According to ML-r2SCAN+rVV10, CuZn(110) on top of rutile-type IrO2(100) has an equilibrium interfacial distance d0 of 1.3 angstrom. According to ML-r2SCAN+rVV10, TiN(001) on top of thortveitite-type Y2Si2O7(111) has an equilibrium interfacial distance d0 of 2.0 angstrom. At the ML-r2SCAN+rVV10 level, Zn(0001) on top of rutile-type MgF2(100) shows an equilibrium interfacial distance d0 of 3.0 angstrom. According to ML-r2SCAN+rVV10, Ir(111) on MoC(10−10) (tungsten carbide structure) has an equilibrium interfacial distance d0 of 1.7 angstrom. At the ML-r2SCAN+rVV10 level, K(110) on LaInO3(100) (orthorhombic perovskite structure) shows an equilibrium interfacial distance d0 of 2.0 angstrom. At the ML-r2SCAN+rVV10 level, Cd(0001) on top of Zr-terminated orthorhombic perovskite-type SrZrO3(101) shows an equilibrium interfacial distance d0 of 2.6 angstrom. According to ML-r2SCAN+rVV10, Cu(111) on top of orthorhombic perovskite-type CaZrO3(001) has an equilibrium interfacial distance d0 of 1.9 angstrom. At the ML-r2SCAN+rVV10 level, Al(001) on top of rock salt-type ZrC(001) shows an equilibrium interfacial distance d0 of 2.2 angstrom. At the ML-r2SCAN+rVV10 level, RuAl(110) on top of TiO2-terminated cubic perovskite-type BaTiO3(001) shows an equilibrium interfacial distance d0 of 1.9 angstrom. According to ML-r2SCAN+rVV10, CoAl(110) on top of Sn-terminated 211 MAX-type Ti2SnC(0001) has an equilibrium interfacial distance d0 of 2.3 angstrom. According to ML-r2SCAN+rVV10, Li(110) on top of FeB-type ZrSi(210) has an equilibrium interfacial distance d0 of 1.9 angstrom. According to ML-r2SCAN+rVV10, Ag(111) on top of CuAl2-type W2B(101) has an equilibrium interfacial distance d0 of 2.2 angstrom. At the ML-r2SCAN+rVV10 level, Re(0001) on top of caesium chloride-type RuSi(110) shows an equilibrium interfacial distance d0 of 2.1 angstrom. According to ML-r2SCAN+rVV10, Cu3Au(111) on top of scheelite-type LiYF4(112) has an equilibrium interfacial distance d0 of 2.2 angstrom. According to ML-r2SCAN+rVV10, Cr(110) on BaWO4(101) (scheelite structure) has an equilibrium interfacial distance d0 of 1.8 angstrom. According to ML-r2SCAN+rVV10, Mo(110) on top of CrB-type YSi(010) has an equilibrium interfacial distance d0 of 2.3 angstrom.